Output of a DFT surrogate for real and hypothetical materials.

When SrRh2Co2 (No. 118) is calculated with ML-r2SCAN meta-GGA, the volume-specific absorption cross-section σ_abs/V of a small sphere in H₂O (700–1350 nm) is 4.11 μm²/μm³. When La2P3Zn (No. 194) is calculated with ML-r2SCAN meta-GGA, the volume-specific absorption cross-section σ_abs/V of a small sphere in H₂O (700–1350 nm) is 8.31 μm²/μm³. We ran ML-r2SCAN meta-GGA on MgNi5Zn4 (No. 123) and found that its volume-specific absorption cross-section σ_abs/V of a small sphere in H₂O (700–1350 nm) is 5.23 μm²/μm³. We ran ML-r2SCAN meta-GGA on Y4PtAg3 (No. 123) and found that its volume-specific absorption cross-section σ_abs/V of a small sphere in H₂O (700–1350 nm) is 7.35 μm²/μm³. We ran ML-r2SCAN meta-GGA on Ca5ScGa2 (No. 140) and found that its volume-specific absorption cross-section σ_abs/V of a small sphere in H₂O (700–1350 nm) is 6.50 μm²/μm³. When Al12In3GaIr48 (No. 99) is calculated with ML-r2SCAN meta-GGA, the volume-specific absorption cross-section σ_abs/V of a small sphere in H₂O (700–1350 nm) is 3.46 μm²/μm³. We ran ML-r2SCAN+rVV10 on CuLaPd2Sb2 (No. 164) and found that its volume-specific absorption cross-section σ_abs/V of a small sphere in H₂O (700–1350 nm) is 8.8 μm²/μm³. When LiPu2Cu3O11 (P4/mmm) is calculated with ML-r2SCAN meta-GGA, the volume-specific absorption cross-section σ_abs/V of a small sphere in H₂O (700–1350 nm) is 7.56 μm²/μm³. We ran ML-r2SCAN+rVV10 on Ba19LaH12S11 (No. 193) and found that its volume-specific absorption cross-section σ_abs/V of a small sphere in H₂O (700–1350 nm) is 5.60 μm²/μm³. We ran ML-r2SCAN meta-GGA on Sr2Co3Zn6 (Cmmm) and found that its volume-specific absorption cross-section σ_abs/V of a small sphere in H₂O (700–1350 nm) is 5.13 μm²/μm³. We ran ML-r2SCAN meta-GGA on ScZn6Ag2Pd (No. 162) and found that its volume-specific absorption cross-section σ_abs/V of a small sphere in H₂O (700–1350 nm) is 3.77 μm²/μm³. When CrRhO4 (Cmmm) is calculated with ML-r2SCAN+U, the volume-specific absorption cross-section σ_abs/V of a small sphere in H₂O (700–1350 nm) is 14.1 μm²/μm³. We ran ML-r2SCAN meta-GGA on Ni8RhGe2 (No. 87) and found that its volume-specific absorption cross-section σ_abs/V of a small sphere in H₂O (700–1350 nm) is 3.69 μm²/μm³. We ran ML-r2SCAN meta-GGA on Ba5Bi3O12 (No. 189) and found that its volume-specific absorption cross-section σ_abs/V of a small sphere in H₂O (700–1350 nm) is 1.34 μm²/μm³. We ran ML-r2SCAN meta-GGA on Ti2IrPdGe4 (No. 38) and found that its volume-specific absorption cross-section σ_abs/V of a small sphere in H₂O (700–1350 nm) is 4.27 μm²/μm³. We ran ML-r2SCAN meta-GGA on Y2Ni2Pd (C2/c) and found that its volume-specific absorption cross-section σ_abs/V of a small sphere in H₂O (700–1350 nm) is 5.10 μm²/μm³.